compound  space group  method  result
ordered TaW2.5Mo2.5  C2/m, no. 12  ML-r²SCAN  cohesive energy 7.09 eV/atom
YWAl4  P63/mmc, no. 194  ML-r²SCAN  reflectance (633 nm) 51.6 %
Ag2PbSe2  C2/c  ML-r²SCAN  electron polaron mass 0.341 m_e
AgTiNbO5  C2/m, no. 12  ML-HSE  reflectance below the gap 0.138